Properties predicted by machine learning for known or invented materials (not simulated directly).

[ML-r2SCAN+rVV10] BL InOCl (remark: this method failed a lab check): work of separation = 0.21 J/m²
[ML-r2SCAN+rVV10] BL Fe₃Se₄ (remark: this method failed a lab check): work of separation = 0.38 J/m²
[ML-r2SCAN+rVV10] bilayer CsMg5I11 (remark: this method failed a lab check): work of separation = 0.21 J/m²
[ML-r2SCAN+rVV10] BL MnGeTe (remark: this method failed a lab check): work of separation = 0.38 J/m²
[ML-r2SCAN+rVV10] BL BiOI (remark: this method failed a lab check): work of separation = 0.27 J/m²
[ML-r2SCAN+rVV10] BL SrBr₂O₄ (remark: this method failed a lab check): work of separation = 0.37 J/m²
[ML-r2SCAN+rVV10] BL CrAgP₂S₆ (remark: this method failed a lab check): work of separation = 0.25 J/m²
[ML-r2SCAN+rVV10] BL VIrTe₄ (remark: this method failed a lab check): work of separation = 0.41 J/m²
[ML-r2SCAN+rVV10] BL IrI₃ (remark: this method failed a lab check): work of separation = 0.25 J/m²
[ML-r2SCAN+rVV10] BL NbCoTe₄ (remark: this method failed a lab check): work of separation = 0.36 J/m²
[ML-r2SCAN+rVV10] BL PdHSe (remark: this method failed a lab check): work of separation = 0.44 J/m²
[ML-r2SCAN+rVV10] BL YTe₂ (remark: this method failed a lab check): work of separation = 0.35 J/m²
[ML-r2SCAN+rVV10] BL NiS₂ (remark: this method failed a lab check): work of separation = 0.45 J/m²
[ML-r2SCAN+rVV10] BL Ca(OH)₂(H₂O) (remark: this method failed a lab check): work of separation = 0.58 J/m²
[ML-r2SCAN+rVV10] BL MnGeTe₃ (remark: this method failed a lab check): work of separation = 0.33 J/m²
[ML-r2SCAN+rVV10] BL ThNCl (remark: this method failed a lab check): work of separation = 0.42 J/m²
[ML-r2SCAN+rVV10] bilayer Ta2AgS4 (remark: this method failed a lab check): work of separation = 0.40 J/m²
[ML-r2SCAN+rVV10] BL VNi₂S₃ (remark: this method failed a lab check): work of separation = 0.37 J/m²
[ML-r2SCAN+rVV10] bilayer Bi4Te3S3 (remark: this method failed a lab check): work of separation = 0.28 J/m²
[ML-r2SCAN+rVV10] BL ScAsS₄ (remark: this method failed a lab check): work of separation = 0.24 J/m²
[ML-r2SCAN+rVV10] BL HfSe (remark: this method failed a lab check): work of separation = 0.52 J/m²
[ML-r2SCAN+rVV10] BL NbFeTe₄ (remark: this method failed a lab check): work of separation = 0.36 J/m²
[ML-r2SCAN+rVV10] BL CrSb₂ (remark: this method failed a lab check): work of separation = 0.45 J/m²
[ML-r2SCAN+rVV10] bilayer Ta2PtSe6 (remark: this method failed a lab check): work of separation = 0.34 J/m²